Estimated by a model fitted to DFT

1. GaN (P63mc), Ta migration by the interstitial mechanism, wurtzite, charge +5: ML-HSE06 rate-limiting migration barrier 1.93 eV
2. 4H-SiC, Sn_C with a neighbouring V_C in charge state +2: ML-r2SCAN migration barrier 6.71 eV